Output of a DFT surrogate for possibly hypothetical materials.

1. Mg4ThN4 [Pbam], T = 300 K: ML-r²SCAN isotopically pure κph 4.0 W/mK
2. BaCaMn2O5 [P4/mmm], T = 300 K: ML-r2SCAN+U isotopically pure κph 8.8 W/mK
3. Ca3Tl2Ga2HgCl16 [I-43m], T = 300 K: ML-r2SCAN+rVV10 isotopically pure κph 0.300 W/mK
4. SrMn2Sb2 [P-3m1], T = 300 K: ML-r2SCAN+rVV10 isotopically pure κph 6.3 W/mK
5. CeCuOS [P4/nmm]: ML-r²SCAN isotropic average of the lattice thermal conductivity tensor at 300 K without isotopic disorder (phonon Boltzmann equation, r2SCAN meta-GGA) 2.27 W/mK
6. Rb3VMo3Se2O18 [P21], T = 300 K: ML-r2SCAN+U isotopically pure κph 0.63 W/mK
7. LaInSe3 [P-3], at 300 K: ML-r2SCAN+rVV10 isotopically pure κph 1.12 W/mK
8. Ba4ZrTi3Ge4O20 [P-1]: ML-r²SCAN isotropic average of the lattice thermal conductivity tensor at 300 K without isotopic disorder (phonon Boltzmann equation, r2SCAN meta-GGA) 2.78 W/mK
9. Bi2Co(SO4)2(MoO3)2 [P-1], T = 300 K: ML-r2SCAN+U isotopically pure κph 1.37 W/mK
10. MgInSbS [R3m], T = 300 K: ML-r2SCAN+rVV10 isotopically pure κph 6.4 W/mK
11. La2Sc5BiO12 [Ia-3d]: ML-r²SCAN isotropic average of the lattice thermal conductivity tensor at 300 K without isotopic disorder (phonon Boltzmann equation, r2SCAN meta-GGA) 2.52 W/mK
12. Li4NpO5 [I4/m], T = 300 K: ML-r²SCAN isotopically pure κph 5.0 W/mK